compound	theory	remark	electron Schottky barrier [eV]
monolayer ZrNCl/In(001)	ML-r2SCAN+rVV10 with HSE06 band edges	this method failed a lab check	0.2
monolayer MoSi2N4/Ta(110)	ML-r2SCAN+rVV10 with HSE06 band edges	this method failed a lab check	0.6
monolayer WSSe (Se side down) on Al(110)	ML-r2SCAN+rVV10 with HSE06 band edges	this method failed a lab check	0.7
monolayer SnS2 on TaSe2	ML-r2SCAN+rVV10 with HSE06 band edges	this method failed a lab check	0.7
monolayer α-In2Se3 (tetrahedral In down)/RhTe2	ML-r2SCAN+rVV10 with HSE06 band edges	this method failed a lab check	1.0
monolayer WSSe (Se side down)/Rh(111)	ML-r2SCAN+rVV10 with HSE06 band edges	this method failed a lab check	1.1
monolayer phosphorene/NbSe2	ML-r2SCAN+rVV10 with HSE06 band edges	this method failed a lab check	1.3
monolayer ZrSe2 on PtTe2	ML-r2SCAN+rVV10 with HSE06 band edges	this method failed a lab check	0.2
monolayer InSe/AuIn2(111)	ML-r2SCAN+rVV10 with HSE06 band edges	this method failed a lab check	0.2
monolayer h-BN on Ir(111)	ML-r2SCAN+rVV10 with HSE06 band edges	this method failed a lab check	3.8
monolayer SnS2/Al(110)	ML-r2SCAN+rVV10 with HSE06 band edges	this method failed a lab check	0.9
monolayer SnSe2/Ta2Se	ML-r2SCAN+rVV10 with HSE06 band edges	this method failed a lab check	0.1
monolayer MoTe2/Hf(0001)	ML-r2SCAN+rVV10 with HSE06 band edges	this method failed a lab check	0.6
monolayer GeS/RuO2(110)	ML-r2SCAN+rVV10 with HSE06 band edges	this method failed a lab check	1.5
monolayer BiOCl/TaC(100)	ML-r2SCAN+rVV10 with HSE06 band edges	this method failed a lab check	-0.5
monolayer PdS2/VS2	ML-r2SCAN+rVV10 with HSE06 band edges	this method failed a lab check	1.4
monolayer α-In2Se3 (octahedral In down)/Sn(100)	ML-r2SCAN+rVV10 with HSE06 band edges	this method failed a lab check	-0.5
monolayer GaS on Cr(110)	ML-r2SCAN+rVV10 with HSE06 band edges	this method failed a lab check	0.9
monolayer GaS/MoSi2(110)	ML-r2SCAN+rVV10 with HSE06 band edges	this method failed a lab check	0.5
monolayer h-BN/IrO2(110)	ML-r2SCAN+rVV10 with HSE06 band edges	this method failed a lab check	4.0
monolayer WSi2N4/Re(10-10)	ML-r2SCAN+rVV10 with HSE06 band edges	this method failed a lab check	0.8
monolayer Bi2Te3/Zn(10-10)	ML-r2SCAN+rVV10 with HSE06 band edges	this method failed a lab check	-0.6
monolayer h-BN/Bi(0001)	ML-r2SCAN+rVV10 with HSE06 band edges	this method failed a lab check	2.8